According to ML-r2SCAN+rVV10, tin gold fluoride (SnAuF5) in Pbcm (remark: without LO-TO splitting) has a highest optical phonon frequency at Γ of 630 cm-1.
According to ML-r²SCAN, cerium hafnium scandium phosphide (CeHf10ScP12) in Pm has a K0 of 135 GPa.
According to ML-r2SCAN with HSE06 band edges, antisite Sb on the Te sublattice in KScCu7Sb7Te16 in P2 (remark: further charges may be stable) has a (-1/0) defect level above the top of the valence band of 0.0 eV.
At the ML-r²SCAN level, the Ta_Se + Se_Ta antisite pair in zirconium tantalum selenide (Zr4TaSe5) in C2/m (charge: 0) shows a formation energy of a pair of neighbouring anti-site defects of 4.1 eV.
According to ML-r2SCAN+rVV10 with HSE06 band edges, the cubic LaZn (110)/hexagonal AlN (11-20) interface (remark: this method failed a lab check) has an n-type Schottky barrier of 2.6 eV.
At the ML-r²SCAN level, La2O2Te in I4/mmm shows a static relative permittivity of 22.
At the ML-HSE level, S8H11Br2CuO2 in P-1 shows an estimated energy band gap of 1.7 eV.
At the ML-r²SCAN level, magnesium zinc oxide (Mg5Zn3O8) in P4/mmm shows an average electron effective mass of 0.3 m_0.
At the ML-r2SCAN on a learned potential's paths level, Ca hopping between interstitial positions in intermetallic Ca2Pt2Tl in P3 (path: the easiest) shows a diffusion barrier of 0.3 eV.
At the ML-r²SCAN level, intermetallic NbOsIrZn in Cmcm shows a Drude plasma frequency of 2.7 eV.
According to ML-r2SCAN+rVV10, rubidium mercury tin selenide (Rb2HgSnSe4) in I-42m has an average electron effective mass of 0.4 m_0.
According to ML-r2SCAN+rVV10, amorphous Ge45Sb20Se28Te7 (remark: a learned potential made the glass) has a mass density (ρ) of 5.3 g/cc.
According to ML-r2SCAN+rVV10, amorphous Si45Sr41Mg14 oxide (remark: a learned potential made the glass) has an elastic modulus of 69 GPa.
At the ML-r²SCAN level, a-SiO2/(Mo,U)Ox/a-HfO2 (Mo:U = 75:25 in the interlayer) (remark: a learned potential made the glass; this method failed a lab check; the HfO2 is largely crystalline) shows a gate threshold voltage shift of -0.24 V.
According to ML-r2SCAN+rVV10, Sc6Sb2Rh5 in P63/mmc has an estimated energy band gap of 0.0 eV.
At the ML-r²SCAN level, the (211) surface of Li5TbMo4O16 in I41/a shows an E_surf of 0.6 J/m^2.
At the ML-r2SCAN+rVV10 level, TiN (001) deposited on Cu2O (111) (remark: this method failed a lab check) shows a W_sep of 1.8 J/m^2.
At the ML-r2SCAN+rVV10 with HSE06 band edges level, P63/mmc C(0001) on Fm-3m TmN(100) (remark: this method failed a lab check; 4f levels left out) shows an n-type Schottky barrier of 0.7 eV.
At the ML-r²SCAN level, intermetallic Ba9Sr3Ir4 in Amm2 shows a shear modulus G of 8 GPa.
According to ML-r²SCAN, Au3La/a-SiO2 (remark: a learned potential made the glass) has a rigid work of separation of 1.1 J/m^2.
According to ML-r²SCAN, BiTa3(PO4)6 in R3 has an optical dielectric constant of 3.2.
At the ML-r²SCAN level, the (010) surface of Zr12U3Si5B12 in Cm shows a WF of 3.6 eV.
According to ML-HSE, a vanadium dopant on a Hg site in Ag2HgGeTe2S2 in C2 (remark: further charges may be stable) has a (-1/0) defect level above the top of the valence band of 1.1 eV.
According to ML-r2SCAN+rVV10, amorphous P84Ta11B5 at 2.183 g/cm³ (remark: a learned potential made the glass) has an energy of formation from the elements of -0.1 eV atom⁻¹.